# Predictions of a model fitted to DFT for possibly hypothetical materials

ML-PBE0 run on InN (space group P63mc), Si on In's site (remark: further charges may be stable) finished: transition level above valence band (0/-1) = 1.45 eV
ML-DFT-HSE06 run on FrAgS4 (francium silver sulfide) (space group P212121), (0 0 1) surface plane, from the bulk band edges finished: ionization energy = 4.74 eV
ML-r²SCAN+rVV10 run on CoOs(NH3)6(SCN)6 (space group P-1) finished: hole mass = 13.2 m_e
ML-DFT-r2SCAN run on Y6Ga2S (yttrium gallium sulfide) (space group P21/c) finished: estimated band gap = 0.00 eV
ML-r²SCAN with hybrid band edges run on GaN–Y0.6Ti0.4O1.7 interface (remark: a learned potential made the glass; this method failed a lab check) finished: electron barrier = 1.19 eV
ML-r²SCAN+rVV10 run on GeSb glass (atomic ratio Ge:Sb = 44:56) (remark: a learned potential made the glass) finished: density = 5.82 g/cm³
ML-DFT-r2SCAN run on BaY4S6 (barium yttrium sulfide) (space group Cmcm) finished: plasma frequency = 2.66 eV
ML-HSE06+SOC run on AlP/AlGaAs (Al content 18.75%) heterojunction, (110) orientation, at the in-plane lattice constant of GaAs0.75Sb0.25 (remark: this method failed a lab check) finished: electron barrier from the first layer into the second = 0.10 eV
ML-r²SCAN+U run on Pt2Fe3Nb10Ca10O40 (space group Cc) finished: mean electron mass = 4.9 m_e
ML-DFT-r2SCAN run on Ga6CuAsS5 (space group P31m) finished: static permittivity = 10.2
ML-DFT-r2SCAN run on Ta21.6B9.7O68.7 glass (remark: a learned potential made the glass) finished: static dielectric constant = 13.9
ML-r²SCAN+rVV10 run on β-Zr2N2S (0001)/cubic SrTiO3 (100) interface (remark: this method failed a lab check) finished: work of separation = 1.47 J/m²
ML-r²SCAN with HSE06's shift run on amorphous Zr62Ta21Ti17 oxide (remark: a learned potential made the glass; this method failed a lab check) finished: estimated Tauc gap = 4.47 eV
ML-DFT-r2SCAN run on BaYMg12ScAl2 (space group Cmme) finished: bulk modulus = 40.7 GPa
ML-DFT-r2SCAN run on intermetallic Zn2MoGa (space group Fm-3m) finished: estimated band gap = 0.00 eV
ML-DFT-HSE06 run on gallium nitride (space group P63mc), Mg_Ga center (remark: further charges may be stable) finished: transition level above valence band (0/-1) = 0.22 eV
ML-RPBE run on intermetallic FeY7 (space group R-3c), (11-20) surface plane finished: adsorption energy of N by RPBE = -2.71 eV
ML-DFT-r2SCAN run on Zn3DySb4AsO13 (space group C2/c) finished: static permittivity = 17.6
ML-DFT-r2SCAN run on Hg2Ag2SiSe3S2 (space group Cc), V_S^0 center, S-rich limit finished: defect formation energy = 1.51 eV
ML-r²SCAN+rVV10 run on amorphous Al44Fe35Hf21 oxide (remark: a learned potential made the glass) finished: Young's modulus = 133 GPa
ML-r²SCAN+rVV10 run on Zn20.4Ga14Sn8.1O57.5 glass (remark: a learned potential made the glass) finished: formation energy = -1.76 eV/atom
ML-DFT-r2SCAN run on CeSc7Mn3N9 (space group P-42m) finished: bulk modulus = 172 GPa
ML-DFT-r2SCAN run on Ti8Nb3N13 (space group Cmm2) finished: energy of formation = -1.65 eV/atom
ML-DFT-r2SCAN run on Sc2MgHf (space group Pmmn) finished: plasma frequency = 2.27 eV
ML-DFT-r2SCAN run on intermetallic Y2Pt2Al3 (space group C2/m), (1 1 -1) surface plane finished: work function = 3.28 eV
ML-HSE06+D3 run on TaHfBa4RbO15 (space group R-3) finished: energy of formation = -2.17 eV/atom
ML-DFT-PBEsol run on Y2Co2Ge3 (space group Cmcm), (001) surface finished: work function = 3.39 eV
ML-DFT-r2SCAN run on trinickel diselenide (space group R32) finished: shear modulus = 57 GPa
ML-DFT-PBEsol run on Y2BO2 (space group I4/mmm) finished: phonon-limited resistivity at 300 K = 35.5 μΩ cm
ML-r²SCAN+rVV10 run on amorphous Cu71Si24Sr5 oxide (remark: a learned potential made the glass) finished: density = 4.53 g/cm³
ML-r²SCAN+rVV10 run on AlHf3S6 (space group C2/m) finished: energy of formation = -1.58 eV/atom
ML-DFT-r2SCAN run on Pd5NiSi (space group P4/mmm) finished: phonon-limited resistivity at 300 K = 12.0 μΩ cm